At the ML-r2SCAN with HSE06 band edges level, the O-terminated diamond(100)/NbNi3 interface (remark: this method failed a lab check) shows an electron barrier height of 3.28 eV.